Machine-learning estimates, not calculations

Crystal & Space group & Case & Method & Remark & Result \\
\hline
α-alumina & No. 167 & complex formed by a K interstitial defect and a vanadium interstitial defect & ML-estimated HSE06 & - & binding energy E_b for K_i^{-1} + vanadium_i^{-1} -> (K_i-vanadium_i)^{-2} (energy released on pairing) 1.01 eV \\
zinc-blende InP & - & Al substituting for In as a nearest neighbour of substitutional O on the P site & surrogate HSE06 & shallow levels aren't counted & thermodynamic charge transition level (0/-1) from the valence band 1.3 eV \\
baddeleyite-type HfO2 & - & F interstitial in the first coordination shell of Li at an interstitial site & ML-HSE06 & shallow levels aren't counted & thermodynamic +1/0 level above the valence band 1.04 eV \\
cubic BN & - & complex of Lu substituting for B and a single Cd atom replacing B at nearest-neighbour separation & surrogate HSE06 & shallow levels aren't counted & transition level above valence band (0/-1) 1.73 eV \\